compound  space group  functional  hole mass [m_e]
MnF4  Cmce  ML-r2SCAN+U+rVV10  7.3
Bi2MnGeS6  R3  ML-r²SCAN  1.36